Rough figures, taken from calculations and perturbed at random.

Estimated E$_{seg}$ (relative to bulk Al$_{0.5}$Ga$_{0.5}$As) for oxygen occupying the arsenic site at the boundary between the Al$_{0.5}$Ga$_{0.5}$As layer and the underlying GaAs(001) (1.56×10¹⁴ per cm²) (approximate HSE): about 0.0 eV.
As for the H interstitial at the interface between Ge and the Si(001) substrate (1.69×10¹⁴ per cm²), the solute segregation energy ΔE$_{seg}$ referenced to a bulk-like site in Si with approximate r²SCAN comes out at about -0.05 eV.
Using approximate r²SCAN, we find that the E$_{seg}$ (relative to bulk Al$_{0.25}$Ga$_{0.75}$N) for manganese substituted for aluminum or gallium at the interface between Al$_{0.25}$Ga$_{0.75}$N and the GaN(0001) substrate (2.85×10¹⁴ per cm²) is 0.0 eV.
The approximate r²SCAN result for the solute segregation energy ΔE$_{seg}$ referenced to a bulk-like site in Ge of Al in place of Ge or Si at the interface of Ge on Si(111) (1.95×10¹⁴ per cm²) is about 0.0 eV.
Estimated E$_{seg}$ (relative to bulk GaN) for bismuth occupying the nitrogen site at the boundary between the In$_{0.25}$Ga$_{0.75}$N layer and the underlying GaN(0001) (2.85×10¹⁴ per cm²) (approximate r²SCAN): about -0.7 eV.
According to approximate r²SCAN, the E$_{seg}$ (relative to bulk InP) for Sn in place of Al or In at the interface of In0.5Al0.5As on InP(001) (1.43×10¹⁴ per cm²) equals about -0.15 eV.
